Calculated results with some random noise added

Crystal  Space group  System  Functional  Remark  Result
silicon  -  Sb_Si-H_i complex  approximate HSE06  -  binding energy (positive if they attract) (Sb_Si(+1) + H_i(+1) → Sb_Si–H_i(+2)) -0.31 eV
beta-Ga2O3  C2/m  F on O's site next to Zn on Ga's site  approximate HSE06  -  binding energy (positive if they attract) (F_O(+1) + Zn_Ga(-1) → F_O–Zn_Ga(0)) 0.96 eV
2H-MoS2  -  nearest-neighbor pair of interstitial H and Re replacing a Mo atom  approximate HSE06  the donor level of Re_Mo is probably too deep  binding energy (positive if they attract) (between neutral defects) 0.5 eV
monoclinic ZrO2  -  aluminum replacing a zirconium atom paired with magnesium at a zirconium site  approximate HSE06  -  reaction energy gain for Al_Zr(-1) + Mg_Zr(-2) → Al_Zr–Mg_Zr(-3) -0.07 eV
tetragonal rutile SnO2  -  nearest-neighbor pair of Zn replacing a Sn atom and substitutional Ta on the Sn sublattice  approximate HSE06  -  E_B (neutral) 3.02 eV
wurtzite GaN  -  Al on Ga's site next to Mn on Ga's site  approximate HSE06  -  binding energy (positive if they attract) (Fermi level at mid-gap) -0.08 eV
alpha-Al2O3  R-3c  La at an Al site beside a La_Al substitution  approximate HSE06  -  binding energy when E_F lies at mid-gap 0.62 eV
α-quartz SiO2  -  nearest-neighbour pair of substitutional Zr on the Si site and an interstitial Cu atom  approximate HSE06  -  binding energy (positive if they attract) (between neutral defects) 0.79 eV
Si2N2O  Cmc21  vacancy of Si next to interstitial H  approximate HSE06  v_Si–H_i(-3) may not be converged; the host may rearrange around v_Si(-2); v_Si can rearrange into a lower defect  binding energy (positive if they attract) (v_Si(-2) + H_i(-1) → v_Si–H_i(-3)) 4.01 eV
HfZrO4  Pc  nearest-neighbor pair of a H atom at an interstitial site and an Y_Hf substitution, an ordered alloy  approximate HSE06  -  complex binding energy for total charge +1 0.17 eV
monoclinic HfO2  P21/c  Zr-on-Hf substitution and the F_i defect on neighbouring sites  approximate HSE06  Zr_Hf–F_i(+1) can rearrange into a lower defect; Zr_Hf–F_i can rearrange into a lower defect; F_i(+1) can rearrange into a lower defect; F_i can rearrange into a lower defect  association energy for Zr_Hf(0) + F_i(+1) → Zr_Hf–F_i(+1) -0.11 eV
zinc-blende CdTe  F-43m  Ga on Cd's site next to interstitial H  approximate HSE06  -  binding energy (positive if they attract) (between neutral defects) 1.27 eV
beta-Si3N4  P63/m  C_N substitution paired with an O atom at an interstitial site  approximate HSE06  the host may rearrange around C_N–O_i(-3); the host may rearrange around O_i(-2)  binding energy (positive if they attract) (C_N(-1) + O_i(-2) → C_N–O_i(-3)) -0.44 eV
zircon-type ZrSiO4  -  Al on Si's site next to interstitial H  approximate HSE06  -  binding energy (attraction positive) for Al_Si(-1) + H_i(+1) → Al_Si–H_i(0) 0.76 eV
Ge-I  -  one Bi atom in place of a host Ge atom immediately neighbouring a single H interstitial  approximate HSE06  -  binding energy (positive if they attract) (Bi_Ge(+1) + H_i(-1) → Bi_Ge–H_i(0)) 0.72 eV
bixbyite Y2O3  -  substitutional Ge on the Y sublattice next to Ge on the Y site  approximate HSE06  -  defect-pair binding energy for Ge_Y(-1) + Ge_Y(+1) → Ge_Y–Ge_Y(0) 0.97 eV
zinc-blende GaAs  F-43m  nearest-neighbour pair of one B atom in place of a host Ga atom and a vacancy on the As sublattice  approximate HSE06  B_Ga–v_As can rearrange into a lower defect; v_As can rearrange into a lower defect  binding energy associated with B_Ga(0) + v_As(+1) → B_Ga–v_As(+1) -0.11 eV
rhombohedral perovskite LaAlO3  -  F on O's site next to Mg on Al's site  approximate HSE06  -  complex binding energy with E_F at the valence band's top 0.07 eV
zircon-type HfSiO4  -  Si on Hf's site next to Ti on Hf's site  approximate HSE06  the host may rearrange around Si_Hf–Ti_Hf(+2); the host may rearrange around Si_Hf(+2)  binding energy for E_F pinned at the valence band's top 0.6 eV
bixbyite In2O3  -  C replacing an O atom paired with Sn on the In site  approximate HSE06  -  binding energy for all-neutral constituents 0.33 eV
wurtzite ZnO  -  nearest-neighbour configuration of an empty Zn lattice site and Cl substituting for O  approximate HSE06  -  reaction energy gain for Cl_O(+1) + v_Zn(-1) → Cl_O–v_Zn(0) 1.69 eV
wurtzite AlN  -  S_N-Zr_Al pair  approximate HSE06  -  association energy for S_N(0) + Zr_Al(-1) → S_N–Zr_Al(-1) 0.73 eV
rutile TiO2  -  nearest-neighbor pair of the Ti vacancy and a F_O substitution  approximate HSE06  sensitive to the host's soft mode; the host may rearrange around F_O–v_Ti(0); F_O–v_Ti can rearrange into a lower defect; the host may rearrange around v_Ti(0)  binding energy for all-neutral constituents 1.97 eV
bulk 2H-WS2  -  nearest-neighbor pair of a V_S vacancy and a Nb atom occupying a W site  approximate HSE06  -  energy released by the reaction Nb_W(-1) + v_S(0) → Nb_W–v_S(-1) 0.31 eV